ZnGaRhO$_4$ (Imma), F dopant on an O site by ML-r²SCAN with HSE06 band edges (remark: further charges may be stable) → transition level above valence band (+1/0) 2.42 eV
BaAgTeF (P4/nmm), Y dopant on an Ag site by ML-r²SCAN+rVV10 with HSE06 band edges (remark: further charges may be stable) → transition level above valence band (+1/0) 1.73 eV